# ML estimates (not calculations)

Compound; Symmetry; Method; Plasmonic quality −ε1/ε2 at 633 nm
La-Cu-Al compound La6Cu2Al; Pmmm, No. 47; ML-r2SCAN; 0.50
Ba2Zn4NbAl3; P-4m2; ML-r2SCAN; 0.12
La2CH; Fd-3m; ML-r2SCAN; 0.03
Sr-Mg-Al-Ga compound Sr2Mg3Al19Ga16; I4_1md, No. 109; ML-r2SCAN; 0.92
BaPtGa3; I4mm; ML-r2SCAN; 0.87
Sc-Mg-Rh compound ScMg8Rh6; R-3, No. 148; ML-r2SCAN; 0.35
TiMnRuSi (titanium manganese ruthenium silicide); P2/m, No. 10; ML-r2SCAN; 0.02
Y2Zn2Ga3Au4; P-31m; ML-r2SCAN; 0.58
La2CoCu3PdPt; P63/mmc; ML-r2SCAN; 0.09
Ti-Pt-Cu compound Ti4Pt3Cu4; Immm, No. 71; ML-r2SCAN; 0.03
Hf3MgN4; Immm; ML-r2SCAN; 1.89
CuPt4Pd; P4/mmm; ML-r2SCAN; 1.00
Ca-Pd-Al compound Ca4Pd2Al3; C2/m, No. 12; ML-r2SCAN; 0.96
Ba-Sr-Pt compound BaSrPt; P-3m1, No. 164; ML-r2SCAN+rVV10; 0.58
YMgZr2N (yttrium magnesium zirconium nitride); P4/mmm, No. 123; ML-r2SCAN; 0.00
Sr3Ti3Zn8; Immm; ML-r2SCAN; 0.27
Sc-V-Al compound ScV2Al20; Fd-3m, No. 227; ML-r2SCAN; 0.43
Sr-Zn-Mg compound SrZn2Mg2; I4/mmm, No. 139; ML-r2SCAN; 1.21
CoPt4Zn; P4/mmm; ML-r2SCAN; 0.56
V-Fe-Ru-Al compound VFeRuAl; F-43m, No. 216; ML-r2SCAN; 0.00
Ca10Sb4O3; C2; ML-r2SCAN; 0.00
La4AgTiO (lanthanum silver titanium oxide); Cmcm, No. 63; ML-r2SCAN; 0.36
Zr-Ni-Al-Ca compound Zr3NiAl2Ca; Fd-3m, No. 227; ML-r2SCAN; 0.10
Pt3Te7 (platinum telluride); P-3, No. 147; ML-r2SCAN+rVV10; 0.19